Estimated by a model fitted to DFT

Calculations on a holmium monosulfide (100)/rhenium(10-10) junction with estimated r2SCAN+rVV10 yield a work of separation per unit area of 2.36 J/m2.
Calculations on a tantalum hemicarbide (0001)/magnesium sulfide (100) junction with estimated r2SCAN+rVV10 (remark: this method failed a lab check: work of separation) yield a work of separation per unit area of 1.65 J/m2.
With estimated r2SCAN+rVV10, we obtain for a tantalum dioxide (100)/copper germanium telluride (121) junction a work of separation per unit area of 0.95 J/m2.
Calculations on Fm-3m Pd(111) on Cmcm TaB(001) with estimated r2SCAN+rVV10 yield a work of separation per unit area of 4.8 J/m2.
Calculations on a zirconium(0001)/rhombohedral gallium oxide (0001) junction with estimated r2SCAN+rVV10 (remark: this method failed a lab check: work of separation) yield a work of separation per unit area of 2.84 J/m2.
Calculations on P4/mmm K2PtCl4(001) on Fm-3m PbTe(100) with estimated r2SCAN+rVV10 yield a work of separation per unit area of 0.2 J/m2.
With estimated r2SCAN+rVV10, we obtain for a tungsten mononitride (0001)/ditantalum silicide (112) junction a work of separation per unit area of 5.96 J/m2.
With estimated r2SCAN+rVV10, we obtain for a TbHg(111)/BaPd(010) junction a work of separation per unit area of 1.39 J/m2.
With estimated r2SCAN+rVV10, we obtain for P21/c Co2Al9(001) on Fm-3m Au(111) a work of separation per unit area of 2.79 J/m2.
With estimated r2SCAN+rVV10, we obtain for a copper(110)/AlInN2(110) [wurtzite (10-10)] junction (remark: this method failed a lab check: work of separation) a work of separation per unit area of 2.11 J/m2.
Calculations on an Ag2BaSnS4(100)/SrCuAs(0001) junction with estimated r2SCAN+rVV10 yield a work of separation per unit area of 1.12 J/m2.
Calculations on Pm-3m Sc3InN(110) on P63/mmc K3Bi(0001) with estimated r2SCAN+rVV10 (remark: this method failed a lab check: work of separation) yield a work of separation per unit area of 0.85 J/m2.
With estimated r2SCAN+rVV10, we obtain for a Cu2SiSe3(010)/calcium fluoride (110) junction a work of separation per unit area of 0.89 J/m2.
Calculations on a NbIr3(110)/vanadium diboride (10-11) junction with estimated r2SCAN+rVV10 yield a work of separation per unit area of 4.49 J/m2.
With estimated r2SCAN+rVV10, we obtain for a PaAs2(001)/Ru2B3(10-12) junction a work of separation per unit area of 2.6 J/m2.
Calculations on a tantalum dioxide (110)/NdHg(111) junction with estimated r2SCAN+rVV10 yield a work of separation per unit area of 2.05 J/m2.
Calculations on a thallium(10-11)/tungsten disulfide (0001) junction with estimated r2SCAN+rVV10 (remark: this method failed a lab check: work of separation) yield a work of separation per unit area of 0.44 J/m2.
Calculations on I4/mmm In(001) on Cmcm ScSi(010) with estimated r2SCAN+rVV10 yield a work of separation per unit area of 1.47 J/m2.
Calculations on a Nb3B2(111)/YRh2(111) junction with estimated r2SCAN+rVV10 yield a work of separation per unit area of 3.88 J/m2.
Calculations on an iron rhodium (110)/SrCuAs(0001) junction with estimated r2SCAN+rVV10 (remark: this method failed a lab check: work of separation) yield a work of separation per unit area of 1.06 J/m2.
With estimated r2SCAN+rVV10, we obtain for a CoSn(10-10)/LaZn5(10-10) junction a work of separation per unit area of 3.38 J/m2.
Calculations on a magnesium metavanadate (001)/dicalcium silicate (110) junction with estimated r2SCAN+rVV10 yield a work of separation per unit area of 1.06 J/m2.
With estimated r2SCAN+rVV10, we obtain for a Ni3Sn4(001)/cadmium(10-10) junction a work of separation per unit area of 1.53 J/m2.
Calculations on a neodymium(0001)/beryllium selenide (111)A junction with estimated r2SCAN+rVV10 (remark: this method failed a lab check: work of separation) yield a work of separation per unit area of 1.93 J/m2.
Calculations on a BaNbO3(100)/TaMoN(001) junction with estimated r2SCAN+rVV10 yield a work of separation per unit area of 1.52 J/m2.
Calculations on an erbium(0001)/MnGa(001) junction with estimated r2SCAN+rVV10 yield a work of separation per unit area of 3.1 J/m2.
Calculations on Fm-3m Rh(110) on Im-3m W(100) with estimated r2SCAN+rVV10 yield a work of separation per unit area of 5.94 J/m2.
Calculations on P-6m2 WC(10-11) on Pm-3n Cr3Si(110) with estimated r2SCAN+rVV10 yield a work of separation per unit area of 5.21 J/m2.
Calculations on a fcc cobalt(111)/lead(111) junction with estimated r2SCAN+rVV10 yield a work of separation per unit area of 2.39 J/m2.
Calculations on a LaCu2(0001)/scandium diboride (0001) junction with estimated r2SCAN+rVV10 yield a work of separation per unit area of 4.11 J/m2.
With estimated r2SCAN+rVV10, we obtain for an yttrium fluorosulfide (0001)/magnesium chloride (0001) junction a work of separation per unit area of 0.19 J/m2.
Calculations on a RbSmS2(0001)/tin disulfide (0001) junction with estimated r2SCAN+rVV10 yield a work of separation per unit area of 0.3 J/m2.